Estimated by a model fitted to DFT

Formula	Functional	Remark	W_sep [J m⁻²]
CoSi2(110) (Fm-3m) on GaSb(110) (F-43m)	estimated r2SCAN+rVV10	this method failed a lab check: work of separation	1.49